| crystal | space group | functional | bulk elastic modulus [GPa] |
|---|---|---|---|
| monoclinic B2BaF8 | C2/m | ML-r2SCAN | 34.5 |